Output of a DFT surrogate for materials that may not exist (not calculations)

ML-HSE06 run on Ba₃N₂P₂Sr₃ (P6₃/mmc), substitutional C impurity at the P site (C_P) (remark: further charges may be stable) finished: transition level above valence band (0/-1) = 1.0 eV
ML-r²SCAN with HSE06 band edges run on BaSnSb2S6 (P63/mmc), Ba on S's site (remark: further charges may be stable) finished: transition level above valence band (0/-1) = 1.2 eV
ML-r²SCAN with HSE06 band edges run on HfO₄Ti (P2/c), substitutional Al impurity at the Hf site (Al_Hf) (remark: further charges may be stable) finished: transition level above valence band (0/-1) = 0.9 eV
ML-r²SCAN with HSE06 band edges run on BeLiN (P2₁/c), substitutional Co impurity at the Li site (Co_Li) (remark: further charges may be stable) finished: transition level above valence band (0/-1) = 3.6 eV
ML-r²SCAN+rVV10 with HSE06 band edges run on GeSc₂Te₄ (Fd-3m), substitutional As impurity at the Te site (As_Te) (remark: further charges may be stable) finished: transition level above valence band (0/-1) = 0.0 eV
ML-r²SCAN with HSE06 band edges run on Ca3Sc2Ge3O12 (Ia-3d), Sc on Ca's site (remark: further charges may be stable) finished: transition level above valence band (0/-1) = 5.2 eV
ML-r²SCAN with HSE06 band edges run on O₇Pa₂Pu (R-3m), Pa self-interstitial (Paᵢ) (remark: further charges may be stable) finished: transition level above valence band (0/-1) = 3.0 eV
ML-HSE06 run on O₈Pb₂Ti₃ (C2/m), substitutional Cr impurity at the Ti site (Cr_Ti) (remark: further charges may be stable) finished: transition level above valence band (0/-1) = 0.5 eV
ML-r²SCAN+rVV10 with HSE06 band edges run on elpasolite Cl₆Cs₂ErNa, substitutional Mg impurity at the Na site (Mg_Na) (remark: further charges may be stable; 4f levels left out) finished: transition level above valence band (0/-1) = 6.3 eV
ML-HSE06 run on Ag₃O₃TeV (R3m), substitutional Si impurity at the vanadium site (Si_V) (remark: further charges may be stable) finished: transition level above valence band (0/-1) = 0.1 eV
ML-HSE06 run on Cd₃S₂Se (Fdd2), substitutional N impurity at the Se site (N_Se) (remark: further charges may be stable) finished: transition level above valence band (0/-1) = 0.4 eV
ML-DD-RSH-CAM run on LiZr2N3 (Immm), Zr on Li's site (remark: further charges may be stable) finished: transition level above valence band (0/-1) = 2.1 eV
ML-r²SCAN+rVV10 with HSE06 band edges run on CdHgTe₂ (P-4m2), substitutional N impurity at the Te site (N_Te) (remark: further charges may be stable) finished: transition level above valence band (0/-1) = 0.0 eV
ML-r²SCAN with HSE06 band edges run on Ca₆GaN₅ (P6₃/mcm), substitutional Al impurity at the Ca site (Al_Ca) (remark: further charges may be stable) finished: transition level above valence band (0/-1) = 1.9 eV
ML-HSE06 run on Ba₂LiN₄Re (P2₁/m), substitutional Rb impurity at the Ba site (Rb_Ba) (remark: further charges may be stable) finished: transition level above valence band (0/-1) = 0.4 eV
ML-DD-RSH-CAM run on SrSi7N10 (Pc), Li on Sr's site (remark: further charges may be stable) finished: transition level above valence band (0/-1) = 1.5 eV